Surrogate-model predictions

| compound | theory | remark | result |
|---|---|---|---|
| orthorhombic Pd3Te2(110) on top of hexagonal CdS(10-10) | surrogate r2SCAN+rVV10 | this method failed a lab check: work of separation | work of separation per unit area 0.78 J m⁻² |
| P6/mmm YSi2(11-20) on Pm-3m RuAl(100) | surrogate r2SCAN+rVV10 | - | work of separation per unit area 5.21 J m⁻² |
| Fm-3m Cu(111) on Pm-3m RuAl(111) | surrogate r2SCAN+rVV10 | - | work of separation per unit area 3.82 J m⁻² |
| cubic VN(100) on top of tetragonal Cu2ZnSiTe4(110) | surrogate r2SCAN+rVV10 | this method failed a lab check: work of separation | work of separation per unit area 0.78 J m⁻² |
| rhombohedral Zr3O(10-11) on top of cubic Ar(100) | surrogate r2SCAN+rVV10 | this method failed a lab check: work of separation | work of separation per unit area 0.15 J m⁻² |
| Pm-3m LuPd(110) on Fm-3m YH2(110) | surrogate r2SCAN+rVV10 | - | work of separation per unit area 1.65 J m⁻² |
| TiSi2(010) [Cmcm] on top of wolframite InNbO4(010) | surrogate r2SCAN+rVV10 | this method failed a lab check: work of separation | work of separation per unit area 2.56 J m⁻² |
| interface between Ti(0001) and α-silicon nitride-structured Si3N4(0001) | surrogate r2SCAN+rVV10 | this method failed its lab check | interface separation energy 4.13 J m⁻² |
| TiSi2(010) [Fddd] on top of tetragonal Ta2Ni(110) | surrogate r2SCAN+rVV10 | - | work of separation per unit area 5.29 J m⁻² |
| cubic ZnGa2O4(100) on top of β-ThCl4(001) | surrogate r2SCAN+rVV10 | - | work of separation per unit area 1.13 J m⁻² |
| hexagonal ZrB2(11-20) on top of 413 MAX phase AlTi4N3(0001) | surrogate r2SCAN+rVV10 | - | work of separation per unit area 4.48 J m⁻² |
| CuPd(110) on PdCoO2(01−11) (delafossite structure) | surrogate r2SCAN+rVV10 | this method has passed no lab check, and failed one on pairs that react | interface separation energy 2.41 J m⁻² |
| I-42d CuAlTe2(001) on P63/mmc SrCuAs(10-10) | surrogate r2SCAN+rVV10 | - | work of separation per unit area 1.21 J m⁻² |
| Fm-3m Co(111) on Fm-3m BaF2(111) | surrogate r2SCAN+rVV10 | this method failed a lab check: work of separation | work of separation per unit area 0.53 J m⁻² |
| P21/m ZrTe3(10-1) on Fm-3m BaO(100) | surrogate r2SCAN+rVV10 | this method failed a lab check: work of separation | work of separation per unit area 0.6 J m⁻² |
| hexagonal C(0001) on top of tetragonal Y2BiO2(101) | surrogate r2SCAN+rVV10 | - | work of separation per unit area 0.54 J m⁻² |
| Fm-3m Ag(100) on Pm-3n Mo3Ge(110) | surrogate r2SCAN+rVV10 | - | work of separation per unit area 2.8 J m⁻² |
| tetragonal Ca2ZnN2(001) on top of tetragonal BaS3(001) | surrogate r2SCAN+rVV10 | - | work of separation per unit area 0.5 J m⁻² |
| tetragonal CoSn2(101) on top of rhombohedral MoS2(0001) | surrogate r2SCAN+rVV10 | this method failed a lab check: work of separation | work of separation per unit area 0.34 J m⁻² |
| cubic InAs(100) on top of orthorhombic Sr2In2O5(100) | surrogate r2SCAN+rVV10 | - | work of separation per unit area 2.59 J m⁻² |
| interface between Zn(0001) and O-terminated PtCoO2(0001) | surrogate r2SCAN+rVV10 | this method has passed no lab check, and failed one on pairs that react | interface separation energy 2.69 J m⁻² |
| tetragonal CuAlS2(101) on top of rhombohedral BaSiF6(11-20) | surrogate r2SCAN+rVV10 | - | work of separation per unit area 0.37 J m⁻² |
| cubic Ir(100) on top of tetragonal Nb4O5(100) | surrogate r2SCAN+rVV10 | - | work of separation per unit area 5.09 J m⁻² |
| C2/m Ni3Sn4(100) on P63/mmc Be(0001) | surrogate r2SCAN+rVV10 | - | work of separation per unit area 2.66 J m⁻² |
| R-3m PdCoO2(0001) on R-3 ZnTiO3(0001) | surrogate r2SCAN+rVV10 | this method failed a lab check: work of separation | work of separation per unit area 2.63 J m⁻² |
| P63/mmc Tm(0001) on P21/m TaSe3(10-1) | surrogate r2SCAN+rVV10 | - | work of separation per unit area 2.94 J m⁻² |
| rhombohedral KYS2(10-14) on top of tetragonal AgInSe2(110) | surrogate r2SCAN+rVV10 | - | work of separation per unit area 0.52 J m⁻² |
| orthorhombic Ru2Si(100) on top of hexagonal CdSe(10-10) | surrogate r2SCAN+rVV10 | this method failed a lab check: work of separation | work of separation per unit area 2.09 J m⁻² |
| tetragonal Ta2Si(211) on top of orthorhombic NiGe(101) | surrogate r2SCAN+rVV10 | - | work of separation per unit area 3.75 J m⁻² |
| orthorhombic InOF(100) on top of cubic CdF2(110) | surrogate r2SCAN+rVV10 | - | work of separation per unit area 1.12 J m⁻² |
| Fm-3m HfB12(100) on Cmcm Gd3NbO7(010) | surrogate r2SCAN+rVV10 | this method failed a lab check: work of separation | work of separation per unit area 1.27 J m⁻² |
| bcc K(110) on top of cubic LaRh2(110) | surrogate r2SCAN+rVV10 | - | work of separation per unit area 0.94 J m⁻² |